Estimates, from a fitted model

For each compound: ML-estimated bulk modulus B [GPa]; ML-estimated Debye temperature Θ_D [kelvin]; ML-estimated enthalpy of formation [eV/atom]; ML-estimated hardness [GPa]
FeCa2TeO6: 165 538 -2.33 9
NaBaSeF: 39.3 255 -2.66 1.5
NaRbSe: 21.5 203 -1.29 0.67
Zn0.9Be0.1Te: 53 231 -0.59 1.6
W2TmKCs4S10: 19.2 162 -1.34 1.5
Zn1.944Mn0.486Fe0.47Mg0.12Al1.98Si3O12: 181 673 -2.86 11
Pb2Ga6S11: 40.4 252 -0.82 2.9
TiAlCo: 148 499 -0.49 9
Cd3KH8Br7O4 (P2_1/m, #11): 18.0 176 -1.13 0.69
LaNi2P1.6Ge0.4: 121 404 -0.97 6.8
Ta5C6: 326 587 -0.69 19
Zr3Ge: 112 283 -0.62 8
Zr3Ho4O12: 167 494 -3.90 11
V7ErLi2O20: 73 418 -2.54 5.2
Rh2In9Na: 65 203 -0.29 2.3
MnAsSe3: 32.6 195 -0.42 1.5
Mg6Tb6GeO17: 158 515 -3.40 10
HoLa4H12: 70 372 -0.68 4.0
KInGe2O6: 78 404 -2.02 5.9
Mg3Sr5GeC6O22: 81 447 -2.52 4.2
FeTa2MnSeF13: 32.4 241 -2.96 3.0
Nb0.8Ti0.2 (Im-3m, #229): 152 266 -0.05 1.9
La4Si2.99Ge0.01S6O6: 76 338 -2.74 4.8
K4Sn3O8: 90 401 -1.94 4.3
AlGeSe3: 40.8 218 -0.69 2.5
Hf2ZnBa2O7 (C2/c, #15): 137 375 -3.36 9
ErScO3: 177 512 -3.94 9
Bi(BS2)3: 20.3 227 -0.45 2.1
BaNi2As1.85P0.15: 66 241 -0.73 3.8
Co3Al2Ge3O12: 185 624 -2.18 13
LuAl6: 83 414 -0.25 3.2
Sc0.06Y0.94N: 175 598 -1.95 16